Surrogate-model predictions

Pnma BaI2(001) on P63mc AlN(0001)B was studied in ML-r2SCAN+rVV10, where its work of separation equals 0.81 J/m².
Within ML-r2SCAN+rVV10, LaGa2(10-12) covered by TiB2(10-11) is found to have a work of separation of 2.2 J/m².
Within ML-r2SCAN+rVV10, AgAlTe2(101) covered by Na2Se(110) is found to have a work of separation of 0.62 J/m².
P6/mmm ScB2(10-11) on I4/mmm WSi2(110) was studied in ML-r2SCAN+rVV10, where its work of separation equals 3.53 J/m².